formula & theory & remark & valence offset (film less substrate) [eV] \\
\hline
P21/m HfS3(001) on F-43m AlP(110) & ML-r2SCAN+rVV10 with HSE06 band edges & - & -0.6 \\
ThOS(001) [P4/nmm] on HgS(100) [Fm$\bar{3}$m] & ML-r2SCAN+rVV10 with HSE06 band edges & - & -0.8 \\
GeO$_{2}$(100) [P4$_{2}$/mnm] on AlP(100) [F$\bar{4}$3m] & ML-r2SCAN+rVV10 with HSE06 band edges & - & -2.7 \\
Fm-3m Mg2Si(110) on Pbca HfO2(011) & ML-r2SCAN+rVV10 with HSE06 band edges & - & 4.6 \\
Ba$_{3}$V$_{2}$O$_{8}$(0001) [R$\bar{3}$m] on SiC(110) [F$\bar{4}$3m] & ML-r2SCAN+rVV10 with HSE06 band edges & - & -1.8 \\
IrAs$_{3}$(100) [Im$\bar{3}$] on CuGaO$_{2}$(01$\bar{1}$2) [R$\bar{3}$m] & ML-r2SCAN+rVV10 with HSE06 band edges & - & 1.6 \\
I41/amd TiO2(112) on Pnma GeSe(100) & ML-r2SCAN+rVV10 with HSE06 band edges & - & -3.3 \\
CaMg$_{2}$Bi$_{2}$(0001) [P$\bar{3}$m1] on SnO(001) [P4/nmm] & ML-r2SCAN+rVV10 with HSE06 band edges & - & 0.9 \\
Ca$_{4}$P$_{2}$O(001) [I4/mmm] on BaWO$_{4}$(101) [I4$_{1}$/a] & ML-r2SCAN+rVV10 with HSE06 band edges & - & 4.5 \\
TiO$_{2}$(101) [I4$_{1}$/amd] on Sr$_{3}$BiN(110) [Pm$\bar{3}$m] & ML-r2SCAN+rVV10 with HSE06 band edges & - & -3.5 \\
BaO$_{2}$(110) [I4/mmm] on InP(111)B [F$\bar{4}$3m] & ML-r2SCAN+rVV10 with HSE06 band edges & - & -1.4 \\
Ag$_{3}$AsS$_{3}$(11$\bar{2}$0) [R3c] on CaSc$_{2}$O$_{4}$(001) [Pnma] & ML-r2SCAN+rVV10 with HSE06 band edges & - & 2.1 \\
BN(100) [F$\bar{4}$3m] on ZnSe(110) [F$\bar{4}$3m] & ML-r2SCAN+rVV10 with HSE06 band edges & - & -0.7 \\
F-43m ZnS(100) on Pnma Sr3SiO(100) & ML-r2SCAN+rVV10 with HSE06 band edges & - & -2.1 \\
I41/amd LuPO4(100) on Fdd2 PtF4(100), fit 3 & ML-r2SCAN+rVV10 with HSE06 band edges & - & 0.2 \\
BaF$_{2}$(110) [Fm$\bar{3}$m] on ZnWO$_{4}$(010) [P2/c] & ML-r2SCAN+rVV10 with HSE06 band edges & - & -1.7 \\
AlN(11$\bar{2}$0) [P6$_{3}$mc] on BaMgF$_{4}$(010) [Cmc2$_{1}$] & ML-r2SCAN+rVV10 with HSE06 band edges & - & 4.6 \\
LuNiSb(110) [F$\bar{4}$3m] on CuBSe$_{2}$(101) [I$\bar{4}$2d] & ML-r2SCAN+rVV10 with HSE06 band edges & - & 0.8 \\
Ba$_{3}$Nb$_{2}$O$_{8}$(0001) [R$\bar{3}$m] on SnF$_{3}$(111) [Fm$\bar{3}$m] & ML-r2SCAN+rVV10 with HSE06 band edges & - & -0.6 \\
InGaSb$_{2}$(112) [P$\bar{4}$m2] [zincblende (110)] on AlF$_{3}$(11$\bar{2}$0) [R$\bar{3}$c] & ML-r2SCAN+rVV10 with HSE06 band edges & - & 7.0 \\
ZnSb(100) [Pbca] on Nd$_{2}$S$_{3}$(100) [Pnma] & ML-r2SCAN+rVV10 with HSE06 band edges & 4f levels left out & 1.5 \\
Rb$_{2}$S$_{3}$(010) [Cmc2$_{1}$] on MoO$_{3}$(100) [Pnma] & ML-r2SCAN+rVV10 with HSE06 band edges & - & 2.3 \\
MgF2 (110)/Rb2PtCl6 (111) heterojunction & ML-r2SCAN+rVV10 with HSE06 band edges & - & -3.5 \\
P63/mmc TlInS2(0001) on Pnma SrCO3(001) & ML-r2SCAN+rVV10 with HSE06 band edges & - & 2.4 \\
Rb$_{2}$O(110) [Fm$\bar{3}$m] on MoS$_{2}$(0001) [P6$_{3}$/mmc] & ML-r2SCAN+rVV10 with HSE06 band edges & - & 0.5 \\
MgSe(100) [Fm$\bar{3}$m] on TiO$_{2}$(101) [P4$_{2}$/mnm] & ML-r2SCAN+rVV10 with HSE06 band edges & - & 1.9 \\
Immm CsS(101) on Fd-3m Ge(100) & ML-r2SCAN+rVV10 with HSE06 band edges & - & -1.7 \\
RbHoO$_{2}$(10$\bar{1}$4) [R$\bar{3}$m] on Ca$_{3}$BiN(110) [Pm$\bar{3}$m] & ML-r2SCAN+rVV10 with HSE06 band edges & 4f levels left out & -4.1 \\
AgGaTe$_{2}$(101) [I$\bar{4}$2d] on Cu$_{2}$CdSnS$_{4}$(001) [I$\bar{4}$2m] & ML-r2SCAN+rVV10 with HSE06 band edges & - & 0.2 \\
Ba$_{3}$As$_{2}$O$_{8}$(0001) [R$\bar{3}$m] on ZnTe(110) [F$\bar{4}$3m] & ML-r2SCAN+rVV10 with HSE06 band edges & - & -0.5 \\
BN(0001) [P6$_{3}$/mmc] on Rb$_{2}$O(100) [Fm$\bar{3}$m] & ML-r2SCAN+rVV10 with HSE06 band edges & - & -4.1 \\
Ga$_{2}$O$_{3}$(01$\bar{1}$2) [R$\bar{3}$c] on RbLaO$_{2}$(10$\bar{1}$4) [R$\bar{3}$m] & ML-r2SCAN+rVV10 with HSE06 band edges & - & -0.6 \\